Mg₂GeO₄(110) on top of CoSi(111) by ML-r2SCAN+rVV10 (remark: this method failed a lab check) => work of separation 2.53 J m⁻²
a-Ga₀.₁₁Sn₀.₀₈Te₀.₆₂S₀.₁₉ by ML-r2SCAN+rVV10 (remark: a learned potential made the glass) => Young's modulus 22.8 GPa
a-Nb₀.₅₅Ta₀.₂₉Te₀.₁₁Zn₀.₀₅O₂.₃₇ by ML-r2SCAN+rVV10 (remark: a learned potential made the glass) => density ρ 5.37 g/cm3
Cr1 F1 O4 Se1 (space group P1̄, No. 2) by ML-r2SCAN+U (remark: without LO-TO splitting) => top zone-centre optical mode 937 1/cm
Zr2In2S3 (space group P-62m) by ML-DFT-r2SCAN => shear elastic modulus 23.8 GPa
Fe18 Ga2 Ge1 V3 (space group P6₃mc, No. 186) by ML-DFT-r2SCAN => mean linear CTE at 300 K 11.6 ppm/K
a-Pb₀.₇₈Ge₀.₂₂O₁.₂₂ by ML-r2SCAN+rVV10 (remark: a learned potential made the glass) => Young's modulus 32.5 GPa
As1 Nb1 O4 (space group P2₁, No. 4), (101̄) surface, from the bulk band edges by ML-DFT-r2SCAN => IP 7.68 eV
Bi(0001) on ZnTiO3(0001) (ilmenite structure) by ML-r2SCAN+rVV10 with HSE06 band edges => n-type SBH 2.25 eV
Al3 Ga2 Mo15 W1 Zn1 (space group R3m, No. 160) by ML-DFT-r2SCAN => bulk elastic modulus 229 GPa
C8 Ga1 N14 Tb1 (space group Pccm, No. 49) by ML-DFT-r2SCAN (remark: without LO-TO splitting) => top zone-centre optical mode 2472 1/cm
tricalcium uranate (Ca₃UO₆) (space group R3̄, No. 148), (0001) surface by ML-RPBE => RPBE-calculated carbon adsorption energy ΔE_C* 4.53 eV
DyOF (space group R-3m), Tm on Dy's site, in the growth that favours it most by ML-r2SCAN with HSE06 band edges (remark: further charges may be stable) => defect formation enthalpy with the Fermi energy at midgap 0.14 eV
C9 F9 N3 O5 (space group P1̄, No. 2) by ML-r2SCAN+rVV10 => hole mass 10.4 m_0
Mn5 Pd1 (space group Cmmm, No. 65) by ML-DFT-r2SCAN => electron-phonon resistivity at 300 K 30.0 uOhm cm
Ni host with Au solute at T = 650 K by ML-DFT-r2SCAN => Gibbs energy of GB segregation -0.61 eV